Surrogate-model predictions

With ML-predicted r2SCAN+rVV10, we obtain for Sb(0001) on CeO2(110) (fluorite structure) (remark: this method failed a lab check: a work of adhesion's change between two substrates) a work of interfacial separation per unit area of 0.4 J m-2.
With ML-predicted r2SCAN+rVV10, we obtain for AlB2-type ThNi<sub>2</sub>(10-11)/orthorhombic Ir<sub>2</sub>Si(001) an interface separation energy of 4.17 J m-2.
With ML-predicted r2SCAN+rVV10, we obtain for Pm-3n Mo3Ge(111) on C2/m TiO(20-1) an interface separation energy of 3.01 J m-2.
With ML-predicted r2SCAN+rVV10, we obtain for antifluorite Be<sub>2</sub>C(111)/tetragonal ZnSiAs<sub>2</sub>(110) an interface separation energy of 0.54 J m-2.
With ML-predicted r2SCAN+rVV10, we obtain for Fm-3m HoTe(100) on P-3m1 BaMg2As2(10-11) (remark: this method failed a lab check: work of separation) an interface separation energy of 0.74 J m-2.
Calculations on Pnma Cd2GeAs4(001) on Pnma Sr3SiO(010) with ML-predicted r2SCAN+rVV10 yield an interface separation energy of 1.12 J m-2.
With ML-predicted r2SCAN+rVV10, we obtain for hexagonal WC(10-10)/matlockite-type PbBrF(001) (remark: this method failed a lab check: work of separation) an interface separation energy of 0.3 J m-2.
Calculations on a Ce(001)/Ti<sub>2</sub>N(110) stack with ML-predicted r2SCAN+rVV10 (remark: this method has passed no lab check, and failed one on pairs that react) yield a work of interfacial separation per unit area of 2.8 J m-2.